Machine-learning estimates, not calculations

a film of SrNb4O6(001) on MgSb2O6(100) was studied in ML-r2SCAN+rVV10 (remark: this method failed a lab check: work of separation), where its work of separation per unit area equals 2.1 J m-2.
Within ML-r2SCAN+rVV10, a film of AlTi4N3(0001) on PrB6(111) is found to have a work of separation per unit area of 4.05 J m-2.
a film of Os(0001) on W-terminated CuAl2-type W2B(001) was studied in ML-r2SCAN+rVV10 (remark: this method has passed no lab check, and failed one on pairs that react), where its interface separation energy equals 6.33 J m-2.
a film of P2O5(100) on Rb2TeCl6(100) was studied in ML-r2SCAN+rVV10, where its work of separation per unit area equals 0.19 J m-2.